Estimated by a model fitted to DFT

MgF2(101)/Cr(110) interface by ML-estimated r2SCAN+rVV10 (remark: this method failed a lab check: a work of adhesion's change between two substrates) -> work of interfacial separation per unit area 0.7 J m⁻²
NbP(001) [I41md]/Sc2Te3(001) [Fddd] junction by ML-estimated r2SCAN+rVV10 (remark: this method failed a lab check: work of separation) -> interface separation energy 1.9 J m⁻²
P6/mmm ScB2(10-11) on P4/nmm AcOCl(001) by ML-estimated r2SCAN+rVV10 (remark: this method failed a lab check: work of separation) -> interface separation energy 0.5 J m⁻²
SrHBr(001) [P4/nmm]/MgGeP2(001) [I-42d] junction by ML-estimated r2SCAN+rVV10 -> interface separation energy 0.4 J m⁻²
ThSe(100) [Fm-3m]/Ru(0001) [P63/mmc] junction by ML-estimated r2SCAN+rVV10 -> interface separation energy 2.8 J m⁻²
SrSn(111) [Cmcm]/Os(10-11) [P63/mmc] junction by ML-estimated r2SCAN+rVV10 -> interface separation energy 3 J m⁻²
ZrS(001) [P4/nmm]/Yb(100) [Fm-3m] junction by ML-estimated r2SCAN+rVV10 -> interface separation energy 1.1 J m⁻²
Rh(100) [Fm-3m]/CuAu(101) [P4/mmm] junction by ML-estimated r2SCAN+rVV10 -> interface separation energy 3.6 J m⁻²
LaAsTe(001) [Pnma]/CaS(100) [Fm-3m] junction by ML-estimated r2SCAN+rVV10 -> interface separation energy 0.8 J m⁻²
NdCd(110) [Pm-3m]/ZnSe(110) [F-43m] junction by ML-estimated r2SCAN+rVV10 (remark: this method failed a lab check: work of separation) -> interface separation energy 1.7 J m⁻²
P63/mmc CuAlO2(10-10) on I4/mcm TlInTe2(110) by ML-estimated r2SCAN+rVV10 -> interface separation energy 0.5 J m⁻²
TmAu(110) [Pm-3m]/CrB(021) [Cmcm] junction by ML-estimated r2SCAN+rVV10 -> interface separation energy 3.6 J m⁻²
TaO2(110) [P42/mnm]/ZnCl2(100) [Pna21] junction by ML-estimated r2SCAN+rVV10 (remark: this method failed a lab check: work of separation) -> interface separation energy 1.1 J m⁻²
ScAl3(111) [Pm-3m]/CaPtF6(01-12) [R-3] junction by ML-estimated r2SCAN+rVV10 (remark: this method failed a lab check: work of separation) -> interface separation energy 3.5 J m⁻²
ThN(100) [Fm-3m]/Re(0001) [P63/mmc] junction by ML-estimated r2SCAN+rVV10 -> interface separation energy 2.9 J m⁻²
TiGa3(101) [I4/mmm]/TaRu(110) [P4/mmm] junction by ML-estimated r2SCAN+rVV10 -> interface separation energy 3.9 J m⁻²
Bi2Ir2O7(110) [Fd-3m]/YCrO3(100) [Pnma] junction by ML-estimated r2SCAN+rVV10 (remark: this method failed a lab check: work of separation) -> interface separation energy 1.7 J m⁻²
Mo(110) [Im-3m]/NbGa3(112) [I4/mmm] junction by ML-estimated r2SCAN+rVV10 -> interface separation energy 4.4 J m⁻²
Sb(0001) [R-3m]/Cu3Au(100) [Pm-3m] junction by ML-estimated r2SCAN+rVV10 -> interface separation energy 1.5 J m⁻²
K2SnCl6(100) [Fm-3m]/Zr3GeO8(001) [I-42m] junction by ML-estimated r2SCAN+rVV10 -> interface separation energy 0.3 J m⁻²
ZrH2(101) [I4/mmm]/TiN(100) [Fm-3m] junction by ML-estimated r2SCAN+rVV10 -> interface separation energy 2 J m⁻²
TiAl(101) [P4/mmm]/CdO(100) [Fm-3m] junction by ML-estimated r2SCAN+rVV10 (remark: this method failed a lab check: work of separation) -> interface separation energy 3.1 J m⁻²
I41/amd Sn(110) on Pnma YCuS2(001) by ML-estimated r2SCAN+rVV10 (remark: this method failed a lab check: work of separation) -> interface separation energy 0.5 J m⁻²
TaTe4(100) [P4/mcc]/ScPt3(110) [Pm-3m] junction by ML-estimated r2SCAN+rVV10 -> interface separation energy 1.9 J m⁻²